formula  method  remark  static dielectric constant
non-crystalline Hf-Si-O-N (cation ratio Hf:Si = 50:50, N/(N+O) = 0.21)  ML-DFT-r2SCAN  a learned potential made the glass  11.6
non-crystalline Si-Al-Zr-O-N (cation ratio Si:Al:Zr = 70:20:10, N/(N+O) = 0.44)  ML-DFT-r2SCAN  a learned potential made the glass  8.2
amorphous As26Sb43Te31  ML-DFT-r2SCAN  a learned potential made the glass  40.4
non-crystalline KBaOx (K:Ba = 69:31)  ML-DFT-r2SCAN  a learned potential made the glass  13.1
non-crystalline AlZrOx (Al:Zr = 66:34)  ML-DFT-r2SCAN  a learned potential made the glass  13.6
amorphous Si50Al18Ca17B15 oxide  ML-DFT-r2SCAN  a learned potential made the glass  5.86
non-crystalline LaTiGeOx (La:Ti:Ge = 41:38:21)  ML-DFT-r2SCAN  a learned potential made the glass  20.2
amorphous Al62Zr27La11 oxide  ML-DFT-r2SCAN  a learned potential made the glass  14.6
non-crystalline Y–Ge–Se (27 at.% Y, 29 at.% Ge and 44 at.% Se)  ML-DFT-r2SCAN  a learned potential made the glass  21.3
non-crystalline Bi–Sb–Te (38 at.% Bi, 40 at.% Sb and 22 at.% Te)  ML-DFT-r2SCAN  a learned potential made the glass  41.8
amorphous Si62Ba28Mg10 oxide  ML-DFT-r2SCAN  a learned potential made the glass  8.1
non-crystalline SiGaInZnOx (Si:Ga:In:Zn = 49:25:18:8)  ML-DFT-r2SCAN  a learned potential made the glass  7.7
amorphous Al86Ge14 oxide  ML-DFT-r2SCAN  a learned potential made the glass  8.8
non-crystalline In-Zn-Sn-O (cation ratio In:Zn:Sn = 50:35:15)  ML-DFT-r2SCAN  a learned potential made the glass  15.3
non-crystalline Sn–Sb–Se (4 at.% Sn, 15 at.% Sb and 81 at.% Se)  ML-DFT-r2SCAN  a learned potential made the glass  15.1
amorphous Si48N48Ge4 oxide  ML-DFT-r2SCAN  a learned potential made the glass  5.29
amorphous Al39Ca37P24 oxide  ML-DFT-r2SCAN  a learned potential made the glass  8.5
non-crystalline PbTiLaHfOx (Pb:Ti:La:Hf = 37:32:20:11)  ML-DFT-r2SCAN  a learned potential made the glass  23.3
amorphous Ge39Sb23Te26S12  ML-DFT-r2SCAN  a learned potential made the glass  31.7
non-crystalline AlHfLaOx (Al:Hf:La = 52:31:17)  ML-DFT-r2SCAN  a learned potential made the glass  14.8
non-crystalline TaMgOx (Ta:Mg = 71:29)  ML-DFT-r2SCAN  a learned potential made the glass  16.6
amorphous Sr7Se90Al3  ML-DFT-r2SCAN  a learned potential made the glass  9.7
amorphous Sn78W11Mg11 oxide  ML-DFT-r2SCAN  a learned potential made the glass  14.4
non-crystalline Al-Si-O-N (cation ratio Al:Si = 50:50, N/(N+O) = 0.58)  ML-DFT-r2SCAN  a learned potential made the glass  8.6